Estimates, from a fitted model

# ML-estimated band gap [eV]; ML-estimated bulk modulus [gigapascals]
Ni0.15MoSe1.85: 0.38 84
GdLiMo2Se8: 1.04 38.2
ordered CuTe0.5Se1.5: 0.73 53
Cu0.73Zn0.27Cr2Se4: 0.86 78
Ho2O5Zr: 5.04 151
Ta1.8Cu1.2SiS3: 0.94 114
BeAl1.98Cr0.02O4: 7.47 243
Al0.68In0.32As0.46Sb0.54 (F-43m, cubic): 1.38 62
B5CoGdO10: 4.42 179
Cd0.05Ga0.95Sb0.8Te0.2: 0.83 55
ErRbTe3Zn (Cmcm, orthorhombic): 1.77 22.4
NaO3TbZn: 3.85 103
Li2ZnSi0.06Ge0.94: 1.14 51
Al0.9Ga0.1Sb (F-43m, cubic): 1.51 57
Au3F5Mg7O9: 2.88 101
NdH0.97O1.03: 3.05 98
Na2Al2Ga6Cu3Te16: 1.18 32.3
Sn0.18Ca0.82S: 2.72 61
Sn0.06Ca0.94S: 3.91 63
LiTb0.8Y0.2Se2: 2.58 43.7
Ba3CaSm0.1Rh0.9O6: 1.08 100
Sn0.9Cu0.1O2: 3.48 197
As3CoO9: 2.83 85
Ca5Nb4O15: 4.06 135
C7.36Na0.64H12NiS4 (P-1, triclinic): 2.69 12.1
GaPrSe3: 1.70 58
Mg3S4: 3.08 58
Zr0.25Ti0.75S3: 1.17 45.9
HoInO8V2 (I4_1/amd, tetragonal): 3.28 133
Hf2N2Se: 2.67 168
CsBa0.3Sr0.7AsS4: 2.84 20.6
Mg2MnF6: 8.17 97